# Approximate values from a learned model for real and hypothetical materials (not calculations)

ML-r²SCAN run on NiY2O4 (P4_122, #91) finished: low-frequency dielectric constant = 13.1
ML-r²SCAN run on Na3B3O4(OH)4·2H2O (Cmc2_1, #36) finished: low-frequency dielectric constant = 5.86
ML-r²SCAN and r²SCAN+rVV10 run on Ag8GeTe6 (Pmn2_1, #31) finished: low-frequency dielectric constant = 17.9
ML-r²SCAN run on LaAg3AlTa3O12 (R-3c, #167) finished: low-frequency dielectric constant = 79
ML-r²SCAN+U, with HSE06's ε∞ run on AgHgRuO5 (I-4) finished: low-frequency dielectric constant = 13.4
ML-r²SCAN and PBEsol run on Tl2GeTe3 (Pnma, #62) finished: low-frequency dielectric constant = 34.3
ML-r²SCAN and r²SCAN+rVV10 run on Sr5SO4 (I4/m, #87) finished: low-frequency dielectric constant = 15.6
ML-r²SCANh run on MgCdFeSi2As6 (P2, #3) finished: low-frequency dielectric constant = 18.4
ML-r²SCAN+U and HSE06 run on AgZnAlF6 (P-31c, #163) finished: low-frequency dielectric constant = 5.94
ML-r²SCAN+U, with HSE06's ε∞ run on La2Zr3Mo3O18 (Pnna, #52) finished: low-frequency dielectric constant = 16.3
ML-r²SCAN run on MgScAlO4 (Imma) finished: low-frequency dielectric constant = 11.3
ML-r²SCAN run on Sb2Ge2O7 (P-1, #2) finished: low-frequency dielectric constant = 11.1